Properties predicted by machine learning

Q: What does ML-r²SCAN give for the ScNi<sub>2</sub>Ga/6H-SiC(0001) interface?
A: The γ<sub>int</sub> is 1.16 J m⁻².

Q: What does ML-r²SCAN+rVV10 with HSE06 band edges give for the cubic Ba<sub>3</sub>SnO(111)/rhombohedral gallium oxide (10-11) contact (remark: this method failed a lab check)?
A: The E<sub>c</sub> − E<sub>F</sub> at the interface is 0.37 eV.

Q: What does ML-r²SCAN, quasi-harmonic to first order give for intermetallic Fe<sub>2</sub>Cu<sub>3</sub> in I4/mmm?
A: The average linear CTE at 300 K (r2SCAN) is 14.2 ×10⁻⁶ K⁻¹.

Q: What does ML-r²SCAN give for the (31-2) Y<sub>8</sub>Te<sub>2</sub>SN<sub>4</sub>O<sub>3</sub> surface in C2/m?
A: The VBM depth below vacuum is 3.88 eV.

Q: What does ML-r²SCAN give for Co<sub>3</sub>Al deposited on a-ZrO<sub>2</sub> (remark: a learned potential made the glass)?
A: The unrelaxed work of separation is 2.15 J m⁻².

Q: What does ML-r²SCAN give for amorphous Ga46Si41Zr13 oxide (remark: a learned potential made the glass)?
A: The total dielectric constant (electronic + ionic) is 8.3.

Task: estimate the ML-r²SCAN+rVV10 result for intermetallic Hf<sub>2</sub>V in P-3m1.
Answer: estimated electronic band gap 0.00 eV

Q: What does ML-DD-RSH-CAM give for a chlorine substitutional on sulfur (Cl<sub>S</sub>) in magnesium mercury molybdenum sulfide (Mg<sub>8</sub>Hg<sub>3</sub>MoS<sub>12</sub>) in P1 (remark: further charges may be stable)?
A: The E(+/0) - E<sub>VBM</sub> is 1.81 eV.

Q: What does ML-r²SCAN give for sodium bismuth sulfide (NaBiS<sub>3</sub>) in R-3c?
A: The G is 14.3 GPa.

Q: What does ML-r²SCAN give for Ga<sub>6</sub>Ge<sub>4</sub>O<sub>15</sub> in P3 (at 300 K)?
A: The κ<sub>L</sub> (isotopically pure) is 9.2 W/m-K.

Q: What does ML-r²SCAN give for a (010)-oriented surface of erbium ruthenium oxide (Er<sub>2</sub>Ru<sub>2</sub>O<sub>7</sub>) in Cm (remark: 4f levels left out)?
A: The VBM depth below vacuum is 4.43 eV.

Q: What does ML-r²SCAN+U give for a neutral oxygen vacancy (V<sub>O</sub>) in Zn<sub>3</sub>Sb<sub>2</sub>O<sub>8</sub> in R-3m (O-rich)?
A: The defect formation enthalpy ΔH<sub>f</sub> is 2.05 eV.

Q: What does ML-r²SCAN+rVV10 give for copper magnesium selenide (Cu<sub>2</sub>MgSe<sub>6</sub>) in Pnnm?
A: The formation energy from the elements is -0.37 eV atom⁻¹.

Task: estimate the ML-PBEsol result for indium germanide (In<sub>3</sub>Ge<sub>2</sub>) in P-3.
Answer: G 15.4 GPa

Task: estimate the ML-PBE0 result for hafnium magnesium zirconium oxide (Hf<sub>2</sub>Mg<sub>5</sub>Zr<sub>3</sub>O<sub>15</sub>) in R-3.
Answer: ε<sub>s</sub> 19.0

Task: estimate the ML-r²SCAN result for rubidium sodium vanadium oxide (RbNa<sub>2</sub>VO<sub>4</sub>) in I-42m.
Answer: r2SCAN-calculated ε<sub>inf</sub> 2.72

Q: What does ML-r²SCAN give for yttrium hafnium phosphide (Y<sub>2</sub>HfP<sub>3</sub>) in I4/mmm?
A: The plasma frequency is 4.50 eV.

Task: estimate the ML-r²SCAN result for a (010)-oriented surface of calcium scandium zirconium nitride (CaSc<sub>2</sub>Zr<sub>3</sub>N<sub>6</sub>) in C2/m.
Answer: work function 1.90 eV

Task: estimate the ML-r²SCAN+rVV10 result for zirconium nitride chloride monolayer/thallium(10-10).
Answer: unrelaxed work of separation W<sub>sep</sub> 0.32 J m⁻²

Task: estimate the ML-HSE06 result for GaPSe2S2 in P21/c.
Answer: estimated electronic band gap 2.71 eV

Task: estimate the ML-r²SCAN+U result for Ra2MnSi2O7 in P-421m.
Answer: G 35.6 GPa

Q: What does ML-r²SCAN+rVV10 with HSE06 band edges give for α-In<sub>2</sub>Se<sub>3</sub> monolayer (octahedral indium down)/copper(100) (remark: this method failed a lab check)?
A: The E<sub>c</sub> − E<sub>F</sub> at the interface is -0.44 eV.

Task: estimate the ML-r²SCAN+rVV10 result for a neutral sulfur vacancy (V<sub>S</sub>) in CsKAgNbS<sub>4</sub> in C2/c (S-rich).
Answer: defect formation enthalpy ΔH<sub>f</sub> 3.07 eV

Task: estimate the ML-r²SCAN+rVV10 with HSE06 band edges result for the cubic MgAu(111)/ferroelectric orthorhombic zirconia(110) contact, lattice match 2 (remark: this method failed a lab check).
Answer: E<sub>c</sub> − E<sub>F</sub> at the interface 1.24 eV